Estimates, from a fitted model

# ML-estimated formation enthalpy [eV/atom]; ML-estimated average atomic volume [Å^3]; ML-estimated thermal conductivity [W/(m K)]; ML-estimated θ_D [kelvin]
FeBiPd2 | -0.20 16.67 11.7 181
Ni2Sn | -0.23 13.53 29.7 309
MnTeO4 | -1.54 12.21 6.2 431
CdSeO4 (cadmium selenate) | -1.09 13.36 3.83 308
CsMn5 | 0.04 21.1 3.19 227
FeSe2H4NO8 | -0.94 11.35 1.68 320
YbF2 (ytterbium difluoride) | -4.04 14.59 2.72 324
SrFe4O7 (C2/c, #15) | -1.99 12.80 4.74 450